Estimates for ideal, clean interfaces

- Sc<sub>3</sub>InN (110)/RhTe (10-10): ML-predicted r2SCAN+rVV10 work of interfacial separation 2.19 J/m^2
- NbO (100)/Li<sub>2</sub>ZrF<sub>6</sub> (10-10): ML-predicted r2SCAN+rVV10 (remark: this method failed a lab check: work of separation) work of interfacial separation 0.66 J/m^2
- TaNi<sub>2</sub> (112)/Hf (0001): ML-predicted r2SCAN+rVV10 work of interfacial separation 4.77 J/m^2
- Au<sub>2</sub>O<sub>3</sub> (100)/hexagonal GaN (0001)B: ML-predicted r2SCAN+rVV10 work of interfacial separation 3.47 J/m^2
- Hf (10-11)/LaNbO<sub>4</sub> (010): ML-predicted r2SCAN+rVV10 (remark: this method failed a lab check: work of separation) work of interfacial separation 1.91 J/m^2
- ScGe<sub>2</sub> (010)/tetragonal BaTiO<sub>3</sub> (110): ML-predicted r2SCAN+rVV10 (remark: this method failed a lab check: work of separation) work of interfacial separation 1.52 J/m^2
- P4/mmm TiAlN2(110) [rock salt (100)] on I4/mmm VNi3(101): ML-predicted r2SCAN+rVV10 work of interfacial separation 2.89 J/m^2
- Sr<sub>2</sub>TiO<sub>4</sub> (001)/FeS<sub>2</sub> (100): ML-predicted r2SCAN+rVV10 work of interfacial separation 0.73 J/m^2
- AgGaS<sub>2</sub> (101)/Ag<sub>3</sub>PS<sub>4</sub> (010): ML-predicted r2SCAN+rVV10 work of interfacial separation 0.39 J/m^2
- AuBr (001)/PdSe (001): ML-predicted r2SCAN+rVV10 work of interfacial separation 0.44 J/m^2
- Ni<sub>3</sub>Ge (111)/NbGe<sub>2</sub> (0001): ML-predicted r2SCAN+rVV10 work of interfacial separation 4.06 J/m^2
- ThP (100)/RuAl (110): ML-predicted r2SCAN+rVV10 work of interfacial separation 2.89 J/m^2